Machine-learning estimates, not calculations

Q: What does ML-estimated r²SCAN+rVV10 give for C11b TaNi2(001) grown on cubic ErSb(100)?
A: The work of separation (WoS) is 2.78 J/m^2.